Compound; Symmetry; Case; Functional; Lattice component of thermal conductivity (κl) [W/mK]
Ca3ScP3; P2_13; evaluated at temperature T = 300 K; ML-DFT (r2SCAN); 2.46